Approximate values: calculated results with some random noise added.

We report the approximate HSE06 (+/0) thermodynamic transition level below the conduction band edge for a defect pair of a substitutional Au impurity and a substitutional Ge impurity in Si (elemental silicon) as about 1.51 eV.
Method: approximate r2SCAN+rVV10; property: ideal work of separation (unrelaxed); structure: monolayer MoSSe (S side down) on Nb2CS2; value: 0.27 J/m2.
Within the approximate HSE06 approximation, the binding energy ((Hf_Al–Si_Al)^{-} formed from Hf_Al^{-} + Si_Al^{0}, positive means attraction) for a defect pair of Hf on the Al site and Si on the Al site in theta-aluminium oxide takes the value about 1.27 eV.
Checked the approximate r2SCAN activation barrier for 3D migration (upper bound) for migration of the Cr interstitial in GaN (gallium(III) nitride) (charge state +3, unpaired electrons: 3) and got 2.62 eV.
The CBO (WS2 − MgPSe3) obtained with approximate r2SCAN+rVV10 with HSE06 band edges for a WS2/MgPSe3 heterobilayer is -0.01 eV.
Approximate r2SCAN predicts the average segregation energy per defect for a Σ5(210) grain boundary in Co with C at interstitial site 1 and substitutional P at the tight site (2-fold supercell) to be -0.4 eV.
